Approximate values from a learned model for known or invented materials (not first-principles results).

an ML model of a dielectric-dependent hybrid+SOC run on KNbO3/Ba0.5Pb0.5TiO3 on PbHfO3(001) (remark: this method failed a lab check) finished: valence band discontinuity ΔE_v (positive if higher in KNbO3) = -0.32 eV
ML-r2SCAN+rVV10 run on AlTeSe4 in P2/m finished: predicted energy band gap = 0.00 eV
ML-r2SCAN meta-GGA run on Pt-doped Ti at 800 K finished: segregation free energy at grain boundaries (ΔF_seg) = -0.42 eV
ML-r2SCAN meta-GGA run on W3Cr/a-Al2O3 interface (remark: a learned potential made the glass; this method failed a lab check) finished: gate electrode EWF = 4.05 eV
ML-r2SCAN+rVV10 run on Pnma GdGaO3(100) on Fm-3m CrN(100) (remark: this method failed a lab check) finished: work of separation W_sep = 1.82 J/m2
ML-r2SCAN+rVV10 run on film of α-Ti3SiC2(0001) on cubic ZnSe(110) (remark: this method failed a lab check) finished: work of separation W_sep = 2.60 J/m2
ML-r2SCAN meta-GGA run on AlGaN2(000-1) covered by ScNiGa2 finished: interfacial energy γ = 0.35 J/m2
ML-r2SCAN meta-GGA run on Ru2NaO6 in P-31m finished: average linear thermal expansion coefficient at 300 K = 12.2 ppm/K
ML-HSE06, on the structure from HSEsol run on Ga3InTe4 in P63mc finished: optical dielectric constant ε_∞ calculated with HSE06 = 8.2
ML-RPBE run on AlNi2 in Immm, (051) surface finished: CH3 adsorption energy (RPBE) = 0.72 eV
ML-r2SCAN+rVV10 run on PbTcF6 in C2/c, (111) surface finished: IP = 6.88 eV
ML-r2SCAN+rVV10 with HSE06 band edges run on cubic Ti2C(100) on monoclinic V2O5(001) (remark: this method failed a lab check) finished: electron injection barrier = 0.25 eV